ML-r2SCAN+D3 gives amorphous As56S44 (remark: a learned potential made the glass) a ΔE_form of -0.01 eV atom⁻¹.

ML-r2SCAN+rVV10 gives I4_1/amd tin (101) deposited on Pna2_1 zinc chloride (110) (remark: this method failed a lab check) a work of interfacial separation of 0.39 J/m².